ML-r²SCAN+rVV10 with HSE06 band edges gives body-centered tetragonal indium (001) on a trigonal gallium phosphate (10-10) substrate, fit 3 (remark: this method failed a lab check) an electron barrier of 0.61 eV.
ML-r²SCAN+rVV10 with HSE06 band edges gives γ′-Cu3Al (001) on a monoclinic zinc tungstate (010) substrate (remark: this method failed a lab check) an electron barrier of 0.30 eV.
ML-r²SCAN+rVV10 with HSE06 band edges predicts that cubic scandium monosulfide (100) on a cubic SiGe (110) substrate (remark: this method failed a lab check) has an electron barrier of 1.09 eV.
ML-r²SCAN+rVV10 with HSE06 band edges predicts that I4/mmm Pt2Si(100) on P42/mnm MgF2(100) (remark: this method failed a lab check) has an electron barrier of 3.36 eV.
ML-r²SCAN+rVV10 with HSE06 band edges gives cubic niobium-germanium (110) on a cubic cadmium selenide (110) substrate (remark: this method failed a lab check) an electron barrier of -0.20 eV.
ML-r²SCAN+rVV10 with HSE06 band edges predicts that monoclinic tantalum diarsenide (100) on a cubic sodium chloride (100) substrate (remark: this method failed a lab check) has an electron barrier of 3.03 eV.
ML-r²SCAN+rVV10 with HSE06 band edges gives C15 NdPt2 (111) on a cubic lithium chloride (100) substrate (remark: this method failed a lab check; 4f levels left out) an electron barrier of 3.11 eV.
ML-r²SCAN+rVV10 with HSE06 band edges gives cubic ruthenium aluminide (110) on a cubic cadmium telluride (110) substrate (remark: this method failed a lab check) an electron barrier of -0.01 eV.
ML-r²SCAN+rVV10 with HSE06 band edges gives monoclinic niobium diarsenide (20-1) on a rhombohedral cadmium chloride (0001) substrate (remark: this method failed a lab check) an electron barrier of 1.07 eV.
ML-r²SCAN+rVV10 with HSE06 band edges predicts that cubic calcium (100) on a rhombohedral barium hexafluorotitanate (10-10) substrate (remark: this method failed a lab check) has an electron barrier of 0.43 eV.
ML-r²SCAN+rVV10 with HSE06 band edges gives monoclinic niobium ditelluride (20-1) on an orthorhombic disilicon dinitride oxide (100) substrate (remark: this method failed a lab check) an electron barrier of 3.20 eV.
ML-r²SCAN+rVV10 with HSE06 band edges predicts that tetragonal titanium aluminide (101) on a cubic gallium antimonide (110) substrate (remark: this method failed a lab check) has an electron barrier of 0.32 eV.